Properties predicted by machine learning (not first-principles results):

According to ML-r2SCAN with spin–orbit coupling, Li3B(NO2)6 in R-3 has a spin-splitting parameter α of the valence band of 0.0000 eV Å.
At the ML-r²SCAN level, AuGe2Hf2Si3 in P-3m1 shows an estimated energy gap including spin-orbit interaction of 0.00 eV.